These calculated values have been blurred a little, so none is exact.

Density functional theory with approximate DFT (r2SCAN) puts the Ea for diffusion for Pt migration by the vacancy mechanism in Co (P63/mmc, hcp, on Co's site, paired with a vacancy of Co) at about 2.7 eV.
For Mo hopping between interstitial positions in alumina (C2/m, θ-phase, +2 charge state, unpaired electrons: 2), the migration energy (Em) parallel to [0 1 0] at the approximate hybrid DFT (HSE06) level of theory is 1.2 eV.
Approximate DFT (r2SCAN) shift in band alignment of GaP with respect to silicon for Ge in place of Si at the interface of GaP on Si(001) (1.69×10¹⁴ per cm²): 0.0 eV.
System: B in place of Ge or Si at the interface of Si0.75Ge0.25 on Si(110) (1.19×10¹⁴ per cm²) (remark: the alloy is an ordered stand-in); functional: approximate DFT (r2SCAN); interfacial segregation energy relative to bulk Si0.75Ge0.25: 0.02 eV.
The approximate hybrid DFT (HSE06) data give the E_bind (> 0 is attractive) for neutral defects for Zn on Al's site next to interstitial H in wurtzite AlN (P63mc) as 4.6 eV.
Question: For Lu5Si3/AlGaAs2 (001) (remark: this method failed its lab check), what is the φBp in approximate r2SCAN with HSE06 band edges? Answer: 1.3 eV.
The short answer is that the approximate r2SCAN+rVV10 interfacial work of separation for Sc2O3 (100) deposited on CaO (100) is about 1.1 J m-2.
Approximate DFT (r2SCAN) interfacial segregation energy relative to bulk In0.5Al0.5As for Te in place of As or P at the interface of In0.5Al0.5As on InP(001) (1.43×10¹⁴ per cm²): -0.04 eV.
The approximate r2SCAN (VASP, relaxed) number for the shift in the Schottky barrier for electrons of Al for Si in plane 3 (site 4, with 4 Si as neighbours) at a contact of amorphous Ti0.33Si0.67 on Si, sample 2 is 0.59 eV.
In the approximate hybrid DFT (HSE06) description of substitutional Al on the Ga site paired with substitutional Mn on the Ga site (AlGa–MnGa) in gallium nitride, the E_bind (> 0 is attractive) for neutral defects is about -0.26 eV.
The interfacial segregation energy relative to bulk GaAs for O replacing As or P at the interface of In0.5Ga0.5P grown on GaAs(001) (areal density 1.56 × 10¹⁴ cm⁻²), according to approximate DFT (r2SCAN), is about -0.60 eV.
